Machine-learning estimates for known or invented materials

- ordered GaAs0.8P0.2 (P21, no. 4): ML-r2SCAN+rVV10 vibrational free energy (50 K) 36.2 meV/atom
- NH4Co(HCO2)Cl2 (C2/c): ML-r2SCAN+U+rVV10 vibrational free energy (50 K) 180.4 meV/atom
- Cu2LaGe2 (I4/mmm, no. 139): ML-r2SCAN vibrational free energy (50 K) 25.7 meV/atom
- F3Ga (Pm-3n, no. 223): ML-r2SCAN vibrational free energy (50 K) 56.4 meV/atom
- LaY3In4Se12 (P21/m): ML-r2SCAN+rVV10 vibrational free energy (50 K) 23.4 meV/atom
- Ga2SrO4 (P21/m, no. 11): ML-r2SCAN vibrational free energy (50 K) 64.2 meV/atom
- Tm2SrO4 (Pnma, no. 62): ML-r2SCAN vibrational free energy (50 K) 53.1 meV/atom
- MgZnSrF6 (P312, no. 149): ML-r2SCAN+U vibrational free energy (50 K) 48.4 meV/atom
- BeB2O3F2 (P31m, no. 157): ML-r2SCAN+rVV10 vibrational free energy (50 K) 119.0 meV/atom
- AlAgGeSe4 (I-4, no. 82): ML-r2SCAN+rVV10 vibrational free energy (50 K) 29.9 meV/atom
- La3AlGa6Fe3Po6 (P21/c): ML-r2SCAN vibrational free energy (50 K) 21.1 meV/atom
- RhZr3S6 (P-6m2, no. 187): ML-r2SCAN vibrational free energy (50 K) 41.3 meV/atom